Crystal & Symmetry & Case & Functional & Remark & Result \\
\hline
β-Al₀.₂₅In₀.₂₅Ga₁.₅O₃/β-Al₀.₇₅Ga₁.₂₅O₃, strained to β-Al₀.₂₅Ga₁.₇₅O₃ (001) & - & - & an ML model of a dielectric-dependent hybrid + SOC & this method failed a lab check & conduction-band edge of β-Al₀.₇₅Ga₁.₂₅O₃ above that of β-Al₀.₂₅In₀.₂₅Ga₁.₅O₃ 0.65 eV \\
Se₃Au₃Cu₂ & Pmmm & - & ML-DFT-r2SCAN & - & E_form -0.04 eV per atom \\
PtGe₂ & Cmce & - & ML-DFT-r2SCAN & - & bare plasma frequency ωpl 4.59 eV \\
La₁₇Bi₆GaO₃₆ & P1 & neutral oxygen vacancy (VO), at the O-rich extreme & ML-DFT-r2SCAN & - & ΔEf 3.67 eV \\
amorphous Sr41Te51Se8 & - & - & ML-r²SCAN+rVV10 & a learned potential made the glass & energy of formation -1.25 eV per atom \\
Re(0001) on Li3PO4(010) (lithiophosphate structure) & - & - & ML-r²SCAN+rVV10 with HSE06 band edges & - & electron injection barrier 4.08 eV \\
ZrGeTe₄ (010) (Cmc2₁)/CoAl₂O₄ (100) (Fd3̄m), fit 2 & - & - & ML-r²SCAN+rVV10 with HSE06 band edges & - & valence-band edge of ZrGeTe₄ above that of CoAl₂O₄ 2.63 eV \\
Ag₂VO₂(SbO₄) & P1̄ & silver vacancy (Vac_Ag) & ML-r²SCAN with HSE06 band edges & further charges may be stable & (0/−) acceptor level above the valence band 0.82 eV \\